Surrogate-model predictions

ML-estimated r2SCAN+rVV10 gives a film of bcc Nb (100) on hexagonal Nb3S4 (10-10) a separation work of 3.1 J m-2. ML-estimated r2SCAN+rVV10 gives a film of hexagonal CdSe (11-20) on monoclinic HfZrO4 (001) [ferroelectric hafnia (100)] a separation work of 0.6 J m-2. ML-estimated r2SCAN+rVV10 predicts that a film of orthorhombic Pd7Se4 (110) on body-centered tetragonal In (001) has a separation work of 2 J m-2. ML-estimated r2SCAN+rVV10 predicts that a film of orthorhombic Ag3Sn (001) on orthorhombic CsS (101) (remark: this method failed a lab check: work of separation) has a separation work of 0.4 J m-2. ML-estimated r2SCAN+rVV10 gives R-3m HgIn(10-14) on Pm-3m HfIr3(111) a separation work of 2.7 J m-2. ML-estimated r2SCAN+rVV10 gives Ag (111) on top of Li2CO3 (001) (zabuyelite type) (remark: this method failed a lab check: a work of adhesion's change between two substrates) an ideal work of separation (W_sep) of 0.4 J m-2. ML-estimated r2SCAN+rVV10 predicts that Fm-3m Pt(100) on P4/nmm BiOI(001) (remark: this method failed a lab check: work of separation) has a separation work of 0.9 J m-2. ML-estimated r2SCAN+rVV10 predicts that a film of orthorhombic YSi (111) on orthorhombic LaRh (010) has a separation work of 1.7 J m-2. ML-estimated r2SCAN+rVV10 predicts that a film of orthorhombic ScSi (111) on rutile IrO2 (110) has a separation work of 3.8 J m-2. ML-estimated r2SCAN+rVV10 predicts that Ce (111) on top of TaN-terminated TaN (11−21) (ε-TaN structure) (remark: this method has passed no lab check, and failed one on pairs that react) has an ideal work of separation (W_sep) of 3.4 J m-2. ML-estimated r2SCAN+rVV10 predicts that a film of orthorhombic Sr2Nb2O7 (010) on cubic GaAs (100) has a separation work of 0.7 J m-2. ML-estimated r2SCAN+rVV10 predicts that P-3m1 PtTe2(0001) on Pm-3m ScAl3(111) has a separation work of 1 J m-2. ML-estimated r2SCAN+rVV10 gives a film of orthorhombic Ti6Ge5 (110) on hexagonal Re (10-10) a separation work of 4.6 J m-2. ML-estimated r2SCAN+rVV10 gives a film of hexagonal Ti3Se4 (10-10) on cubic CuI (110) (remark: this method failed a lab check: work of separation) a separation work of 0.7 J m-2. ML-estimated r2SCAN+rVV10 gives a film of tetragonal Ni3P (110) on C15 MgCu2 (110) a separation work of 3 J m-2. ML-estimated r2SCAN+rVV10 predicts that a film of orthorhombic BaB2Se6 (001) on perovskite YScO3 (100) has a separation work of 0.5 J m-2. ML-estimated r2SCAN+rVV10 predicts that a film of cubic Mo3Ga (110) on cubic ZrRh3 (100) has a separation work of 5.3 J m-2. ML-estimated r2SCAN+rVV10 gives a film of rhombohedral PtTe (0001) on cubic NiAl (110) a separation work of 1.1 J m-2. ML-estimated r2SCAN+rVV10 gives P4/mbm Nb3B2(100) on I41/amd ZrSiO4(100) (remark: this method failed a lab check: work of separation) a separation work of 2.2 J m-2. ML-estimated r2SCAN+rVV10 predicts that P-3m1 Ba5Nb4O15(0001) on Pn-3m Cu2O(111) has a separation work of 1.2 J m-2. ML-estimated r2SCAN+rVV10 gives a film of cubic LaMg2 (100) on hexagonal AlB2 (10-11) a separation work of 2.3 J m-2. ML-estimated r2SCAN+rVV10 gives a film of monoclinic ZrS3 (001) on orthorhombic Sr2Sn (100) a separation work of 1.1 J m-2. ML-estimated r2SCAN+rVV10 predicts that a film of hexagonal Hf5Ge3 (10-11) on spinel ZnCr2O4 (110) (remark: this method failed a lab check: work of separation) has a separation work of 3.1 J m-2. ML-estimated r2SCAN+rVV10 predicts that a film of cubic LuMg (100) on cementite-type Cr3C (011) has a separation work of 3.9 J m-2.